Estimates for ideal, clean interfaces

Pnnm CuSe2(101) on I-42d AgGaSe2(101) by ML-r2SCAN+rVV10 (remark: this method failed a lab check: work of separation) → work of separation 0.38 J/m²
BaAl2O4(0001) (P6_322) with a Pt2B(0001) (P6_3/mmc) overlayer by ML-r2SCAN+rVV10 (remark: this method failed a lab check: work of separation) → work of separation 1.59 J/m²
LaZn5(10-10) (P6/mmm) with a WC(10-10) (P-6m2) overlayer by ML-r2SCAN+rVV10 → work of separation 3.23 J/m²
Pmmn Cu3Sn(001) on I4/mmm Sr3Ti2O7(001) by ML-r2SCAN+rVV10 (remark: this method failed a lab check: work of separation) → work of separation 0.69 J/m²
R-3m SmSI(0001) on F-43m AlP(100) by ML-r2SCAN+rVV10 → work of separation 0.31 J/m²
TiAl(001) (P4/mmm) with a Pd20Te7(11-20) (R-3) overlayer by ML-r2SCAN+rVV10 → work of separation 4.26 J/m²
RbCaF3(110) (Pm-3m) with a PtGe2(101) (Pnnm) overlayer by ML-r2SCAN+rVV10 (remark: this method failed a lab check: work of separation) → work of separation 0.57 J/m²
Ba3GeO(010) (Pnma) with a HoS(100) (Fm-3m) overlayer by ML-r2SCAN+rVV10 (remark: this method failed a lab check: work of separation) → work of separation 0.92 J/m²
MgS(100) (Fm-3m) with a CaCrO4(101) (I4_1/amd) overlayer by ML-r2SCAN+rVV10 → work of separation 0.59 J/m²
Bi2Te2Se(0001) (R-3m) with an In(101) (I4/mmm) overlayer by ML-r2SCAN+rVV10 (remark: this method failed a lab check: work of separation) → work of separation 0.42 J/m²
WSi2(110) (I4/mmm) with a ZrN(100) (Fm-3m) overlayer by ML-r2SCAN+rVV10 → work of separation 2.51 J/m²
GaAs(110) (F-43m) with a RhTe(10-10) (P6_3/mmc) overlayer by ML-r2SCAN+rVV10 (remark: this method failed a lab check: work of separation) → work of separation 1.11 J/m²
W(110) (Im-3m) with a ThRh3(110) (Pm-3m) overlayer by ML-r2SCAN+rVV10 → work of separation 5.12 J/m²
Mo3Ge(100) (Pm-3n) with a NiSi(011) (Pnma) overlayer by ML-r2SCAN+rVV10 → work of separation 4.11 J/m²
Dy(0001) (P6_3/mmc) with a MoP2(010) (Cmc2_1) overlayer by ML-r2SCAN+rVV10 → work of separation 3.33 J/m²
TaGe2(10-11) (P6_222) with a Ti2AlC(0001) (P6_3/mmc) overlayer by ML-r2SCAN+rVV10 → work of separation 3.99 J/m²
Pnma TaVO5(100) on P42/mnm MgF2(101) by ML-r2SCAN+rVV10 → work of separation 0.31 J/m²
Lu2SiO5(10-1) (C2/c) with a NbRu(110) (P4/mmm) overlayer by ML-r2SCAN+rVV10 (remark: this method failed a lab check: work of separation) → work of separation 1.6 J/m²
In(101) (I4/mmm) with a Co2MnSi(110) (Fm-3m) overlayer by ML-r2SCAN+rVV10 → work of separation 2.18 J/m²
SrS(100) (Fm-3m) with a ZnSnAs2(100) (I-42d) overlayer by ML-r2SCAN+rVV10 → work of separation 0.62 J/m²
SrAl4O7(110) (C2/c) with a Pb(100) (Fm-3m) overlayer by ML-r2SCAN+rVV10 (remark: this method failed a lab check: work of separation) → work of separation 0.8 J/m²
Ga(010)–SnO2(101) interface by ML-r2SCAN+rVV10 (remark: this method failed a lab check: a work of adhesion's change between two substrates) → work of separation 2.03 J/m²
Sr2SnS4(100) (Ama2) with an AlSb(110) (F-43m) overlayer by ML-r2SCAN+rVV10 → work of separation 0.56 J/m²
CaBr2(010) (Pnnm) with a ZrSi2(001) (Cmcm) overlayer by ML-r2SCAN+rVV10 (remark: this method failed a lab check: work of separation) → work of separation 0.41 J/m²